Machine-learning estimates, not calculations

monoclinic HfO2 in P21/c, 1NN complex of Ta occupying one Hf site with P substituting for O by ML-estimated HSE06 => binding energy of the pair in charge state 0 0.72 eV
4H-SiC in P63mc, nearest-neighbor pair of a V_Si vacancy and an antimony atom occupying a silicon site by ML-HSE06 (remark: shallow levels aren't counted) => transition level above valence band (0/-1) 1.89 eV